Predictions of a model fitted to DFT (not first-principles results).

With ML-DFT-r2SCAN, we obtain for Nd3Ga5O12 (Ia-3d) an average linear thermal expansion coefficient at 300 K of 7.2 ×10⁻⁶ K⁻¹.
Calculations on AcY7O12 (C2/c) with ML-DFT-r2SCAN yield an average linear thermal expansion coefficient at 300 K of 6.8 ×10⁻⁶ K⁻¹.
With ML-r2SCAN, quasi-harmonic to first order, we obtain for BaSr7La4Si16 (Cm) a mean linear thermal expansion coefficient at 300 K from r2SCAN of 12.4 ×10⁻⁶ K⁻¹.
Calculations on PbSnS2 (Pmn21) with ML-r2SCAN, quasi-harmonic to first order yield a mean linear thermal expansion coefficient at 300 K from r2SCAN of 14.5 ×10⁻⁶ K⁻¹.